Estimates from a network trained on simulations for known or invented materials (not calculations).

[ML-r²SCAN+rVV10] trigonal CaO₂H₂(0001) covered by tetragonal Zr₂Ni(110) (remark: this method failed a lab check): work of separation W_sep = 1.15 J m⁻²
[ML-r²SCAN+rVV10 with HSE06 band edges] Fm-3m ThO2(111) on F-43m GaAs(100): valence band offset ΔE_v (positive if lower in the substrate) = -3.43 eV